These calculated values have been blurred a little, so none is exact

Calculations on the nearest-neighbour configuration of Si occupying one Ga site and one N atom in place of a host O atom in crystalline InGaZnO4, with Ga and Zn ordered in rows with approximate HSE06 yield a binding energy for E_F pinned at mid-gap of 0.38 eV. Calculations on Al on Si's site next to B on Si's site in diamond cubic Si (Fd-3m) with approximate HSE06 (remark: Al_Si–B_Si(0) may not be converged) yield a pair binding energy (Al_Si(-1) + B_Si(-1) + 2 h⁺ → Al_Si–B_Si(0)) of -0.11 eV. With approximate HSE06, we obtain for a nearest-neighbor pair of Ti substituting for Hf and a N atom occupying an O site in hafnon, HfSiO4 a binding energy at E_F = mid-gap of 0.26 eV. With approximate HSE06, we obtain for Li on the Ga sublattice adjacent to the S-on-O substitution in β-Ga2O3 (C2/m) (remark: Li_Ga–S_O(+4) has rearranged away from the named sites; S_O(+4) may not be converged; the host may rearrange around S_O(+4)) a binding energy of the complex formed via Li_Ga(0) + S_O(+4) → Li_Ga–S_O(+4) of 6.08 eV. With approximate HSE06, we obtain for a vacancy on the silicon site paired with an O_i interstitial in β-Si3N4 (remark: v_Si–O_i can rearrange into a lower defect; v_Si can rearrange into a lower defect) a pair binding energy at total charge -3 of 0.93 eV. With approximate HSE06, we obtain for a single Sn atom replacing Hf with substitutional Y on the Hf site as its nearest neighbour in m-HfO2 a binding energy (positive if they attract) (Sn_Hf(0) + Y_Hf(0) → Sn_Hf–Y_Hf(0)) of 0.5 eV. Calculations on the nearest-neighbour pair of one H atom in an interstitial position and a vacancy left by a missing Zr atom in zircon-type ZrSiO4 with approximate HSE06 (remark: the host may rearrange around v_Zr–H_i(+1); the host may rearrange around v_Zr(0)) yield a reaction energy gain for v_Zr(0) + H_i(+1) → v_Zr–H_i(+1) of 2.07 eV. Calculations on an empty Zn lattice site directly beside the In_Zn substitutional defect in B4 ZnO with approximate HSE06 yield a complex binding energy for total charge 0 of 1.1 eV.